Machine-learning estimates, not calculations

Pnma NiGe(101) on F-43m GaAs(111)A / ML-estimated r2SCAN+rVV10 (remark: this method failed a lab check: work of separation) / work of separation (WoS) 1.66 J/m^2
hexagonal YCu5(0001) covered by cubic SrPd2(111) / ML-estimated r2SCAN+rVV10 / work of separation (WoS) 2.26 J/m^2
hexagonal ZrB2(0001) covered by tetragonal TiH2(101) / ML-estimated r2SCAN+rVV10 / work of separation (WoS) 5 J/m^2
stannite Ag2ZnSnS4(001) covered by cubic LaSn3(100) / ML-estimated r2SCAN+rVV10 (remark: this method failed a lab check: work of separation) / work of separation (WoS) 1.31 J/m^2
fluorite CaF2(110) covered by tetragonal Ir3Si(110) / ML-estimated r2SCAN+rVV10 (remark: this method failed a lab check: work of separation) / work of separation (WoS) 0.71 J/m^2
rhombohedral RhF3(01-12) covered by orthorhombic BeSiN2(100) / ML-estimated r2SCAN+rVV10 / work of separation (WoS) 1.98 J/m^2
Imm2 Cu2SnTe3(010) on I4/mmm WSi2(101) / ML-estimated r2SCAN+rVV10 / work of separation (WoS) 1.28 J/m^2
P6/mmm LaGa2(10-12) on Fm-3m Mg2Ge(110) / ML-estimated r2SCAN+rVV10 (remark: this method failed a lab check: work of separation) / work of separation (WoS) 1.43 J/m^2
orthorhombic Sr2Ta2O7(010) covered by cubic HfW2(100) / ML-estimated r2SCAN+rVV10 (remark: this method failed a lab check: work of separation) / work of separation (WoS) 1.66 J/m^2
orthorhombic Sn2S3(001) covered by fcc Rh(110) / ML-estimated r2SCAN+rVV10 (remark: this method failed a lab check: work of separation) / work of separation (WoS) 2.25 J/m^2
hexagonal InGaO3(0001) covered by cubic ZnAl2O4(110) / ML-estimated r2SCAN+rVV10 / work of separation (WoS) 2.2 J/m^2
tetragonal ZrO2(001) covered by hexagonal Mg(0001) / ML-estimated r2SCAN+rVV10 (remark: this method failed a lab check: work of separation) / work of separation (WoS) 0.96 J/m^2
P2/c GdTaO4(010) on P41212 TeO2(110) / ML-estimated r2SCAN+rVV10 / work of separation (WoS) 0.64 J/m^2
Im-3m Cr(100) on F-43m GaAs(100) / ML-estimated r2SCAN+rVV10 (remark: this method failed a lab check: work of separation) / work of separation (WoS) 2.24 J/m^2
monoclinic ZnV2O6(001) covered by tetragonal NbTe4(110) / ML-estimated r2SCAN+rVV10 (remark: this method failed a lab check: work of separation) / work of separation (WoS) 0.25 J/m^2
cubic GaAs(110) covered by cubic LaPb3(110) / ML-estimated r2SCAN+rVV10 (remark: this method failed a lab check: work of separation) / work of separation (WoS) 0.96 J/m^2